Formula  Symmetry  Method  Remark  Result
β-Ga1.75In0.25O3/β-Ga0.75Al1.25O3 interface, strained to β-AlGaO3 (001)  -  an ML model of a dielectric-dependent hybrid + SOC  this method failed a lab check  Ev(β-In0.25Ga1.75O3) - Ev(β-Al1.25Ga0.75O3) 0.28 eV
Ti5VSb6(131) slab  C2/m, monoclinic  ML-DFT-r2SCAN  -  E_vac − EF 4.37 eV
Fe43Y25Ba23Zr9 amorphous alloy  -  ML-DFT-r2SCAN  a learned potential made the glass; the modulus is about 15% above a fully relaxed glass's  modulus of elasticity in tension 30.1 GPa
Ru4CuZr5  P4/mmm, tetragonal  ML-DFT-r2SCAN  -  E_form -0.61 eV/atom
SrTiO3/NaSb0.75Ta0.25O3 interface, strained to CaSnO3 (001)  -  an ML model of a dielectric-dependent hybrid + SOC  this method failed a lab check  Ev(SrTiO3) - Ev(NaTa0.25Sb0.75O3) 0.91 eV
NaSrHg  P4/nmm, tetragonal  ML-r2SCAN+rVV10  -  plasma energy ħω_p 3.66 eV
a-Si0.56Mg0.44O0.88N0.453  -  ML-r2SCAN+rVV10  a learned potential made the glass  density (d) 2.85 g cm⁻³
Sm2HfS5  P-6c2, hexagonal  ML-DFT-HSE06  4f levels left out  predicted bandgap energy 1.42 eV